# Values estimated by a neural network for known or invented materials (not simulated directly)

ML-r2SCAN+rVV10 predicts that the (110) surface plane of Au2Sc4SrSe2S6 (I4_1/amd) has a surface energy of 0.6 J/m^2.